Surrogate-model predictions

Within ML-predicted r2SCAN+rVV10, the orthorhombic YGe₃ (010)/tetragonal Y₂BiO₂ (103) interface is found to have an ideal work of separation (W_sep) of 1.66 J/m².
the orthorhombic Ca₃SiO (001)/tetragonal AlGaAs₂ (100) [zincblende (110)] interface was studied in ML-predicted r2SCAN+rVV10, where its ideal work of separation (W_sep) equals 1.34 J/m².